Hf3Mn3Al4Fe2Au4 [I-4m2] / ML-r2SCAN meta-GGA / RMS Fermi velocity 2.89 ×10⁵ m/s
Ce$_2$AsON [P3m1] / ML-r2SCAN meta-GGA / energy separation between the two lowest conduction bands 0.03 eV